Within ML-DD-RSH-CAM, O-site F (F$_\text{O}$) in Sr$_{7}$Zr(BO$_{3}$)$_{6}$ (R-3) (remark: further charges may be stable) is found to have an E(0/+1) - E$_{VBM}$ of 6.24 eV.

BeInAl$_{2}$GeN$_{5}$ (C222$_{1}$) was studied in ML-DFT-r2SCAN, where its bulk modulus K equals 190 GPa.

Within ML-DFT-r2SCAN, a neutral vacancy on the Ca sublattice (V$_\text{Ca}$) in CaAl$_{4}$ (I4/mmm) (Ca-rich regime) is found to have a defect formation energy of 2.26 eV.

amorphous Si78La17Zr5 oxynitride with 35% N was studied in ML-DFT-r2SCAN (remark: a learned potential made the glass), where its total dielectric constant (electronic + ionic) equals 9.8.

Within ML-DFT-HSE06, Ba$_{4}$SrTa$_{3}$O$_{12}$ (Im-3m) is found to have a predicted energy band gap of 0.00 eV.

Within ML-DFT-r2SCAN, the indium/InAlAs$_{2}$(110) metal-semiconductor junction is found to have an areal energy density of the interface of 0.35 J m-2.

Within ML-r²SCAN+rVV10, SiTe$_{2}$Se$_{2}$(10-10) surface (P3$_{1}$) is found to have an E$_{vac}$ − E$_{VBM}$ of 5.25 eV.

Ba$_{11}$Sr$_{4}$AcO$_{16}$(001) surface (I4/mmm) was studied in ML-DFT-r2SCAN, where its γ$_{surf}$ equals 0.34 J m-2.

an orthorhombic titanium monosilicide (210) contact on wurtz-stannite Cu$_{2}$HgSiSe$_{4}$(110) was studied in ML-r²SCAN+rVV10 with HSE06 band edges (remark: this method failed a lab check), where its n-SBH equals 0.16 eV.

Ba$_{2}$Fe$_{2}$Ti$_{4}$O$_{13}$ (C2/m) was studied in ML-r²SCAN+U and HSE06, where its static dielectric constant κ equals 30.6.

ruthenium(0001) on top of cobalt disilicide (110) was studied in ML-r²SCAN+rVV10 (remark: this method failed a lab check), where its work of separation equals 4.76 J m-2.

(Al$_{2}$O$_{3}$)$_{0.408}$(MgO)$_{0.38}$(SiO$_{2}$)$_{0.211}$ glass was studied in an ML model of a learned potential, where its density equals 2.78 g cm⁻³.